Machine-learning estimates for possibly hypothetical materials (not simulated directly)

Task: estimate the ML-DFT-r2SCAN result for Ag1 Au2 Ba1 (space group P4/mmm, #123).
Answer: predicted fundamental gap including spin–orbit effects 0.0 eV